Estimates, from a fitted model

For each compound: ML-estimated band gap [eV]; ML-estimated tensile modulus [GPa]; ML-estimated total thermal conductivity [W/mK]; ML-estimated bulk modulus [GPa]; ML-estimated volume per atom [Å³ per atom]
Na4MgGe2Se5.8S0.2 is 2.56 39.7 0.70 30.8 24.3
Co(BrO3)3 is 2.96 38.5 2.09 24.8 14.96
InB2Ag2.2Cu0.8Se5 is 1.91 52 0.58 55 21.1
Cs3N is 1.02 10.2 0.77 10.3 43.8
Ag3SbSe4 is 0.71 31.0 0.435 38.7 26.0
La5As2Cl3O9 is 4.29 87 2.18 77 17.47
CuHgSb0.2As0.8S3 is 1.55 48.2 0.60 44.8 21.4
Li2HgSbS4 is 2.30 39.0 1.35 36.3 22.7
CoI1.9Cl0.1O6 is 3.65 44.7 1.49 29.3 14.78
Cr2HgS5 is 1.29 80 2.29 87 18.94
LaIn2.4Al0.6S6 is 1.84 66 0.77 59 22.7
FeAsO is 0.46 268 9.0 146 12.22
Cu2CdGe0.6Sn0.4Se4 is 1.10 60 1.79 62 23.5
Ba3Fe2O5I2 is 1.89 69 2.54 56 20.8
InCl3 is 5.10 20.0 1.69 13.4 26.5
ScVCu2O4 is 2.25 131 3.77 144 11.73
Sm3Eu6Ga3CS17 is 1.94 68 1.29 55 23.1
Pr0.04Nd1.96Se3 is 1.83 84 1.12 73 25.9
Sr11.05Mg1.95B6H8N12 is 3.35 73 2.35 61 14.72
KSbP1.84As0.16Se6 is 2.03 23.2 0.71 19.0 27.6
In1.9Mo0.1O3 is 3.15 172 7.1 181 12.79
Ba2.1Sr0.9SnO is 0.50 67 0.70 46.6 30.9
RbSmSiS4 is 3.49 37.6 1.02 26.5 25.9
BaAlAuO3F2 (P-62c) is 2.70 87 2.31 74 14.46
KHg0.99Zn0.01C3S3N3 is 3.42 15.3 1.14 10.4 20.9
Cs3Bi0.73Sb1.27Br9 is 2.40 18.5 0.254 13.8 38.4
Ba2Y2O5 is 4.85 129 1.94 101 17.55
NaP3PbO9 (P-1) is 4.94 69 1.44 51 13.16
Sn0.1Ca0.9Se is 2.99 79 2.27 52 26.0
ordered Rb0.5Li0.5AsS2 is 2.19 24.1 1.11 17.6 25.1
YCo0.96Mg0.04O3 is 1.45 249 4.60 198 10.27
Cu0.78In0.57Ga0.43Se2 (I-42d) is 1.24 64 3.06 56 23.6